Compound & Symmetry & Theory & Remark & Result \\
\hline
Ni(001) in contact with Co-terminated FeSi-structured CoSi(111) & - & ML-r2SCAN+rVV10 & this method failed a lab check & work of separation 4.22 J/m² \\
CaMg$_9$Sn$_2$Se$_8$S$_4$ & P4/mmm & ML-r2SCAN+rVV10 & - & electron effective mass 0.249 electron masses \\